Estimates, from a fitted model

# ML-estimated Debye temperature θ_D [K]; ML-estimated formation energy [eV/atom]
SrSnIr: 210, -0.55
NiSnTe: 240, -0.31
NbAl: 450, -0.39
SmPdSi3: 390, -0.70
Li2In2Te3Se: 180, -0.76
Li2Os2Te7 (space group Fd-3m): 190, -0.37
cubic MgPd2Sn (space group Fm-3m, #225): 250, -0.71
Sr0.92Ca0.08Cd2P2: 290, -0.72
Ag2SmNb2: 220, -0.04
Fe17S18: 310, -0.51
CaSi7Rh3: 510, -0.59
Sn4Fe: 250, -0.02
Si2Pd2S: 310, -0.55
Fe3SiMo2: 510, -0.23
Al1.01Co0.4851Pt0.495S0.0099: 400, -0.80
LaRh4Si12: 480, -0.52
CaSnP: 280, -0.85
triclinic Sr3Nb2O9 (space group P-1, #2): 410, -3.13
MgAuAg2: 210, -0.23
LaGa2Si3: 340, -0.40
Pt5AuGe: 210, -0.16
monoclinic GaP5Rh6I5F5 (space group P2_1, #4): 210, -1.06
BaFeO2: 340, -2.25
Co3PPb: 260, -0.23